Note: every value here is a machine-learned estimate of the named method's result; none was calculated or measured. Some random noise has been added.

Modelling As on Si's site next to Te on Si's site in diamond cubic Si (Fd-3m) with ML-hybrid DFT (HSE06), one finds that the binding energy of the complex for neutral pair from neutral constituents (positive if bound) is about 0.9 eV.
According to ML-hybrid DFT (HSE06), the interstitial trapping energy (energy before capture minus energy after, neutral charge states throughout) for a single Cr interstitial held at a single CV defect in diamond cubic Si (No. 227) equals about 3.7 eV.
Question: For O on Si's site next to P on Ge's site in zinc-blende SiGe (F-43m, an ordered alloy), what is the binding energy of the complex (isolated defects minus complex) for neutral pair from neutral constituents in ML-hybrid DFT (HSE06)? Answer: 1.4 eV.
For the binding energy of the complex for neutral defects (energy cost of separating the pair) of a Ba–Ru defect pair (Ba$_{\mathrm{Si}}$–Ru$_{\mathrm{Si}}$) in zinc-blende Si$_{0.5}$Ge$_{0.5}$ (ordered alloy structure), ML-hybrid DFT (HSE06) yields about 0.73 eV.
System: the complex formed when interstitial Sc joins the vacancy-centred N3V cluster in diamond cubic Si (Fd-3m, cubic); functional: ML-hybrid DFT (HSE06); interstitial detachment energy (cost of moving the added interstitial far from the cluster, all species neutral): 3.3 eV.
As for Cr substituting for Si next to Pt substituting for Ge in zinc blende Si0.5Ge0.5 (long-range-ordered alloy), the binding energy (neutral defects, > 0 is attractive) with ML-hybrid DFT (HSE06) comes out at about 0.8 eV.
Turning to one Mo atom in an interstitial position held at a vacancy whose nearest neighbours include four C in diamond cubic Si (Fd-3m, No. 227), the ML-hybrid DFT (HSE06) capture energy (drop in energy on adding one neutral interstitial to the neutral cluster) amounts to 2.3 eV.
The interstitial trapping energy that ML-hybrid DFT (HSE06) assigns to the defect in diamond-cubic Ge (Fd3̄m) made by adding one Mn atom in an interstitial position to a vacancy decorated with three Ga on adjacent substitutional sites (remark: all defects neutral) is about 2.8 eV.
The ML-hybrid DFT (HSE06) number for the sequential binding energy (energy with which the preformed neutral cluster holds one further neutral interstitial) of the defect in diamond-cubic Ge (Fd-3m) made by adding N at an interstitial site to a monovacancy with one Sb substituted in its first shell is about 2.5 eV.
The ML-hybrid DFT (HSE06) number for the pair binding energy for neutral pair from neutral constituents (positive means attraction) of the Ni-N pair (Ni<sub>i</sub>–N<sub>i</sub>) in Si (silicon) is 1.5 eV.
This section concerns the defect in α-germanium made by adding an interstitial vanadium atom to a vacancy whose nearest neighbours include three B (remark: all defects neutral), whose incremental interstitial binding energy in ML-hybrid DFT (HSE06) is 4.41 eV.
